Please note that all values here are machine-learned estimates of the indicated method's results, not actual calculations or measurements. Some random noise has been added.

For V-ended A15-type V3Si(001) coated with W(110), with H at a coverage of 0.92 ML at the boundary (remark: this method has passed no lab check, and failed one on pairs that react), the separation energy per unit area (after relaxation, impurity kept on the side that minimizes the energy) at the ML-estimated r2SCAN+rVV10 level of theory is about 3.3 J/m2.
When Cr(110) on rock salt-type ZrN(110) with 1.1e15 H atoms per square centimetre between them (remark: this method has passed no lab check, and failed one on pairs that react) is treated with ML-estimated r2SCAN+rVV10, the relaxed work of separation (cost per unit area of detaching the film, with the impurity on the more favourable face) is about 2.4 J/m².
For Al3Sc(111)/SiC(11-20) (4H structure) with 5.6 B atoms per square nanometre between film and substrate (remark: this method failed its lab check), the relaxed interfacial work of separation at the ML-estimated r2SCAN+rVV10 level of theory is 2.62 J/m2.
For the relaxed film-substrate work of separation of the Rh(111)/Hf-ended SrHfO3(101) (orthorhombic perovskite structure) interface with an amount of H equivalent to 1/2 ML (remark: not checked against measurements), ML-estimated r2SCAN yields about 0.67 J/m².
If you need the work of separation (relaxed, with the impurity staying on whichever surface gives the lower energy) for Sn(100) deposited over 5.7e14 atoms/cm² of Cl on B-ended ScB2(11-21) (aluminium diboride structure) (remark: this method has passed no lab check, and failed one on pairs that react), ML-estimated r2SCAN+rVV10 gives about 0.77 J/m².
Question: For the Ta(110)/baddeleyite-type HfO2(001) stack with 2.5e14 atoms/cm² of O between the layers (remark: this method failed a lab check: a work of adhesion's change between two substrates), what is the relaxed separation work (lower of the values for leaving the impurity on the film or on the substrate) in ML-estimated r2SCAN+rVV10? Answer: 2.4 J/m².
Modelling the Cd(0001)/tetragonal zirconia-type HfO2(001) interface with 5.6e14 O atoms per square centimetre (remark: this method failed a lab check: a work of adhesion's change between two substrates) with ML-estimated r2SCAN+rVV10, one finds that the film-substrate work of separation (including relaxation, with the impurity remaining on the surface where it is more stable) is 1.4 J/m².
At the ML-estimated r2SCAN+rVV10 level, the work of separation (relaxed, with the impurity staying on whichever surface gives the lower energy) for the Sb(0001)/corundum-type Al2O3(0001) stack with 4.4 B atoms per square nanometre between the layers (remark: this method failed a lab check: a work of adhesion's change between two substrates) is about 0.7 J/m².
The ML-estimated r2SCAN+rVV10 prediction for the relaxed work of adhesion of a layer of Hf(0001) on a substrate of polar orthorhombic hafnia-type ZrO2(210) with N impurities at 1.3e15 cm⁻² sandwiched between them (remark: this method failed a lab check: a work of adhesion's change between two substrates) is about 1.91 J/m².
If ML-estimated r2SCAN is used for an interface holding 3.2e14 atoms/cm² of H between Cr(110) and CrB-type NbB(111) (remark: not checked against measurements), the resulting work of adhesion (energy per area to part the interface into relaxed surfaces, leaving the impurity where the energy is lower) is 4.5 J/m².
Evaluating the relaxed separation work (lower of the values for leaving the impurity on the film or on the substrate) for the CoAl(110)/B-ended aluminium diboride-type ScB2(0001) junction incorporating S at 12.9 atoms per nm² (remark: not checked against measurements) with ML-estimated r2SCAN gives about 0.99 J/m2.
Density functional theory with ML-estimated r2SCAN+rVV10 puts the relaxed interfacial work of separation for Rh(111) bonded to MoN(10-11) (δ-MoN structure) with 0.70 ML of S in between (remark: this method has passed no lab check, and failed one on pairs that react) at 2.2 J/m2.
Within the ML-estimated r2SCAN+rVV10 approximation, the work of separation after relaxation for the Pt(001)/TiSi2(001) (C54 structure) junction incorporating 1 ML of B (remark: this method has passed no lab check, and failed one on pairs that react) takes the value about 2.9 J/m2.
With the ML-estimated r2SCAN+rVV10 functional, the film-substrate work of separation (including relaxation, with the impurity remaining on the surface where it is more stable) for Ga(010) on rock salt-type VN(110) with a sheet density of 5.9e14 Si atoms per cm² where the two meet (remark: this method has passed no lab check, and failed one on pairs that react) works out to 2.01 J/m².
